Surrogate-model predictions

Task: estimate the ML-predicted r2SCAN+rVV10 result for RuAl(110) on Na2O(111) (antifluorite structure) (remark: this method failed a lab check: a work of adhesion's change between two substrates).
Answer: reversible work per unit area to separate the interface into two free surfaces 0.59 J/m^2

Task: estimate the ML-predicted r2SCAN+rVV10 result for K(100) [Im3̄m]/AlP(110) [F4̄3m] (remark: this method failed a lab check: work of separation).
Answer: work per unit area to separate the interface into two free surfaces 0.7 J/m^2